Output of a DFT surrogate for known or invented materials (not first-principles results).

According to ML-r2SCAN+rVV10, Zn2CuWS6 in C2/m, monoclinic has an enthalpy of formation of -0.5 eV per atom.
At the ML-r2SCAN+rVV10 level, As/S site exchange in As2S3 in P21/c, monoclinic (charge: 0) shows an energy cost of swapping two nearby atoms of 1.8 eV.
According to ML-r2SCAN+rVV10, ML tin monoxide on a titanium(11-20) electrode has a work per unit area to rigidly separate the interface of 3.0 J/m².
According to ML-r2SCAN with HSE06 band edges, O_S in CuAlS2 in I-42d, tetragonal (defect formation energy minimized over growth conditions) (remark: further charges may be stable) has an E_form (EF at midgap) of 1.3 eV.